Machine-learning estimates.

1. Mg9Cu2S10 (space group No. 164): ML-r²SCAN electronic dielectric permittivity εel (r2SCAN meta-GGA) 5.38
2. Bi12AuAl11O48 (space group C2/m): ML-HSE06 ΔEf -1.56 eV atom⁻¹
3. FeO2H (space group No. 31): ML-r²SCAN direction-averaged phonon thermal conductivity of the isotopically pure crystal at 300 K from the Boltzmann transport equation with r2SCAN 14.5 W m⁻¹ K⁻¹
4. ZnSe/In0.0625Al0.9375P0.6875Sb0.3125 heterostructure grown on InAs(001): ML-HSE06+SOC (remark: this method failed a lab check) valence band offset Ev(ZnSe) − Ev(In0.0625Al0.9375P0.6875Sb0.3125) -0.62 eV
5. non-crystalline (TiO2)0.734(Al2O3)0.266: ML-r2SCAN+rVV10 (remark: a learned potential made the glass) formation energy E_f -3.26 eV atom⁻¹
6. a-Fe89P11 (at.%): ML-r²SCAN (remark: a learned potential made the glass; the modulus is about 15% above a fully relaxed glass's) elastic modulus (E) 145 GPa
7. PtK2O2 (space group No. 71): ML-r²SCAN static relative permittivity 8.3
8. CaBi2O4 (space group Cm), Ca and Bi on each other's sites, charge: 0: ML-r²SCAN ΔE for site exchange of a nearby atom pair 0.09 eV